## RuAl(110)/Al₂SiO₅(101) interface
ML-r²SCAN+rVV10 results
remark: this method failed a lab check
interfacial cleavage energy: 0.93 J m-2

## orthorhombic SrIrO₃ in Pnma, neutral O vacancy (V_O), O-rich growth conditions
ML-r²SCAN results
formation energy: 3.30 eV

## orthorhombic Ta₂Co₃Ir₃ in Pmmm
ML-r²SCAN results
predicted energy gap: 0.00 eV

## a-InSnS (atomic ratio In:Sn:S = 21:13:66)
ML-r²SCAN+rVV10 results
remark: a learned potential made the glass
Young modulus: 36.4 GPa

## PdBeP in P2/m, (10-1) surface
an ML model of the study of adsorption in HSE06+D4 (starting from r²SCAN's structures) results
E_ads of CO (HSE06+D4): -0.79 eV

## junction between AlSb₀.₈₇₅As₀.₁₂₅ and Al₀.₁₈₇₅In₀.₈₁₂₅As (substrate: InAs₀.₃₁₂₅P₀.₆₈₇₅(110))
ML-HSE06 + SOC results
remark: this method failed a lab check
VBO (AlAs₀.₁₂₅Sb₀.₈₇₅ − In₀.₈₁₂₅Al₀.₁₈₇₅As): 0.39 eV

## tetragonal Zn₃P₂ (trizinc diphosphide) in P4₂/nmc, (103) face
ML-RPBE results
RPBE adsorption energy of C: 3.86 eV

## monoclinic C₄H₂Cl₂N₄O₃ (001) in P2₁/c
ML-r²SCAN+rVV10 results
valence band maximum below the vacuum level: 6.84 eV